Estimated by a model fitted to DFT

CuAu(110) [P4/mmm] on a Mo3Ga(111) [Pm-3n] substrate; estimated r²SCAN+rVV10; ideal work of separation 3.59 J/m²
BiTaO4(110) [Pnna] on a LaNbO4(110) [C2/c] substrate; estimated r²SCAN+rVV10; ideal work of separation 1.27 J/m²
Ni2In3(01-11) [P-3m1] on a V3Si(100) [Pm-3n] substrate; estimated r²SCAN+rVV10; ideal work of separation 2.95 J/m²
Fd-3m MgAl2O4(110) on F-43m YPtSb(110); estimated r²SCAN+rVV10; ideal work of separation 1.2 J/m²